Output of a DFT surrogate for known or invented materials:

* Zn deposited on a-HfO2: ML-r²SCAN (remark: a learned potential made the glass) work of separation W_sep without relaxation 0.84 J m-2
* F12ILi2NaZr (P3): ML-r²SCAN0 static k value 7.4
* As2Ge3P2 (P4/m), P_Ge: ML-r²SCAN with HSE06 band edges (remark: further charges may be stable) ε(0/−) − Ev 0.84 eV
* Al5Ba6Ni9Sc6 (P-3m1): ML-r²SCAN E_f -0.30 eV per atom